compound; symmetry; functional; predicted band-gap energy [eV]
Cu3 La9 Li7 Nb1 O21; P-1, No. 2; ML-HSE06 hybrid DFT; 3.5
As14 Fe2 Hg1 Si3 Zn2; Cm, No. 8; ML-G0W0 with spin-orbit coupling; 0.8
BaYAlO4; I4mm; ML-DD-r²SCANH with spin-orbit coupling; 5.7
cobalt indium selenide Co2InSe4; Fd-3m, No. 227; ML-HSE06 hybrid DFT; 0.1
calcium tin yttrium bromide Ca2SnYBr3; P4/mmm, No. 123; ML-HSE06 hybrid DFT; 0.3
C19 Ga3 Li8 Sb7; P4bm, No. 100; ML-HSE06 hybrid DFT; 0.7
Ac3CoZn2Y9 intermetallic; P2, No. 3; ML-HSE06 hybrid DFT; 0.0
C10H18TiP2O8; P21/c, No. 14; ML-HSE06 hybrid DFT; 4.1
lanthanum magnesium bismuth sulfide LaMgBiS4; C2/m, No. 12; ML-HSE06 hybrid DFT; 2.2
ordered Cs1.5KRb1.5Au6S5; I-4m2, No. 119; ML-HSE06 hybrid DFT; 2.9
magnesium palladium rhodium oxide MgPdRh2O6; Cmmm, No. 65; ML-HSE06 hybrid DFT; 0.0
Al1 Cd9 P1 Te11 Zn2; P3m1, No. 156; ML-HSEsol; 1.4
KNaZnO2; C2/c; ML-HSE06 hybrid DFT; 3.4
Al2 As4 Si1 Zn1; Pc, No. 7; ML-HSE06 hybrid DFT; 2.0
Bi3SiS6; R-3; ML-HSEsol; 0.4
Ba16 Se32 Si1 Ti7; Cm, No. 8; ML-HSEsol; 2.5